Estimates for ideal, clean interfaces

1. orthorhombic InGaN2 (100) [wurtzite (11-20)] deposited on cubic Ge (110): ML-estimated r2SCAN+rVV10 work of separation per unit area 1.73 J m⁻²
2. P6/mmm LaGa2(0001) on P4/mmm CuAu(101): ML-estimated r2SCAN+rVV10 work of separation per unit area 2.57 J m⁻²
3. tetragonal NbPd3 (101) deposited on tetragonal CoPt (100): ML-estimated r2SCAN+rVV10 work of separation per unit area 5.31 J m⁻²
4. Fm-3m CoSi2(110) on Im-3m Fe(100): ML-estimated r2SCAN+rVV10 work of separation per unit area 4.16 J m⁻²
5. cubic AuZn (110) deposited on cubic LaNi2 (110): ML-estimated r2SCAN+rVV10 work of separation per unit area 2.89 J m⁻²
6. tetragonal CuAl2 (101) deposited on tetragonal W5Si3 (100): ML-estimated r2SCAN+rVV10 work of separation per unit area 3.19 J m⁻²
7. cubic InP (100) deposited on tetragonal Ba2OTe (001): ML-estimated r2SCAN+rVV10 work of separation per unit area 0.52 J m⁻²
8. α-Pt2Si (112) deposited on cubic VN (100): ML-estimated r2SCAN+rVV10 work of separation per unit area 1.6 J m⁻²
9. Pm-3m VTc(111) on P6/mmm TaB2(0001): ML-estimated r2SCAN+rVV10 work of separation per unit area 4.97 J m⁻²
10. cubic SnF3 (110) deposited on zinc-blende ZnTe (110): ML-estimated r2SCAN+rVV10 work of separation per unit area 0.34 J m⁻²
11. orthorhombic RuB2 (110) deposited on fcc Pt (111): ML-estimated r2SCAN+rVV10 work of separation per unit area 4.43 J m⁻²
12. bcc Cs (110) deposited on fcc Au (100): ML-estimated r2SCAN+rVV10 work of separation per unit area 1.22 J m⁻²
13. hexagonal TaS2 (0001) deposited on monoclinic MnPS3 (001): ML-estimated r2SCAN+rVV10 (remark: this method failed a lab check: work of separation) work of separation per unit area 0.32 J m⁻²
14. MgTiO3 (10−14)/Tl (0001) interface: ML-estimated r2SCAN+rVV10 (remark: this method failed a lab check: a work of adhesion's change between two substrates) interface separation energy 0.51 J m⁻²
15. I4/mmm ZrAl3(001) on P6/mmm YCo5(11-21): ML-estimated r2SCAN+rVV10 work of separation per unit area 4.08 J m⁻²
16. rhombohedral RbTmO2 (10-14) deposited on monoclinic Cu2GeS3 (010): ML-estimated r2SCAN+rVV10 work of separation per unit area 0.82 J m⁻²
17. tetragonal CoGa3 (001) deposited on cubic BaMoO3 (100): ML-estimated r2SCAN+rVV10 work of separation per unit area 2.21 J m⁻²
18. Fm-3m SrO(100) on F-43m VFeSb(100): ML-estimated r2SCAN+rVV10 work of separation per unit area 1.21 J m⁻²
19. P4/mmm NbIr(110) on Cmcm NbB(111): ML-estimated r2SCAN+rVV10 work of separation per unit area 5.47 J m⁻²
20. tetragonal Mo3B2 (100) deposited on rhombohedral RbHoSe2 (10-14): ML-estimated r2SCAN+rVV10 (remark: this method failed a lab check: work of separation) work of separation per unit area 1.42 J m⁻²
21. polar orthorhombic hafnia-type ZrO2 (110)/Hf (0001) interface: ML-estimated r2SCAN+rVV10 (remark: this method failed a lab check: a work of adhesion's change between two substrates) interface separation energy 2.41 J m⁻²
22. rhombohedral PdCoO2 (01-15) deposited on cubic KMgF3 (100): ML-estimated r2SCAN+rVV10 (remark: this method failed a lab check: work of separation) work of separation per unit area 0.89 J m⁻²
23. hexagonal MoN (10-10) deposited on tetragonal Zr3Si (100): ML-estimated r2SCAN+rVV10 work of separation per unit area 4.04 J m⁻²
24. cubic KZnF3 (110) deposited on zircon-type CaCrO4 (101): ML-estimated r2SCAN+rVV10 work of separation per unit area 0.69 J m⁻²
25. fcc Cu (100) deposited on tetragonal ZrO2 (001): ML-estimated r2SCAN+rVV10 (remark: this method failed a lab check: work of separation) work of separation per unit area 1.14 J m⁻²
26. fcc Ag (110) deposited on cubic TaC (100): ML-estimated r2SCAN+rVV10 work of separation per unit area 1.58 J m⁻²
27. B-terminated ScB2 (11−21)/Ta (110) interface: ML-estimated r2SCAN+rVV10 (remark: this method has passed no lab check, and failed one on pairs that react) interface separation energy 5.24 J m⁻²
28. hexagonal Sc5Si3 (0001) deposited on fcc Rh (111): ML-estimated r2SCAN+rVV10 work of separation per unit area 4.47 J m⁻²
29. tetragonal Ta2B (001) deposited on orthorhombic FeAl3Si2 (001): ML-estimated r2SCAN+rVV10 work of separation per unit area 4.39 J m⁻²
30. rhombohedral Sr2NBr (0001) deposited on monoclinic PbTi3O7 (101): ML-estimated r2SCAN+rVV10 work of separation per unit area 0.82 J m⁻²
31. tetragonal CuAl2 (110) deposited on D03 Fe3Al (110): ML-estimated r2SCAN+rVV10 work of separation per unit area 3.08 J m⁻²
32. tetragonal Mo2B (211) deposited on orthorhombic YGe3 (001): ML-estimated r2SCAN+rVV10 work of separation per unit area 3.11 J m⁻²